Estimates for ideal, clean interfaces

We ran estimated r2SCAN+rVV10 on R-3m NaTmS2(10-14) on I-42d CuGaS2(110) and found that its ideal work of separation (W$_{sep}$) is 0.7 J m-2.
When R3m InSe(0001) on Fm-3m Tl2PtCl6(111) is calculated with estimated r2SCAN+rVV10, the ideal work of separation (W$_{sep}$) is 0.3 J m-2.